ML estimates for possibly hypothetical materials (not first-principles results).

Ce3Mg2ZnFe2 [P4/m] / ML-r²SCAN / predicted energy band gap: 0.0 eV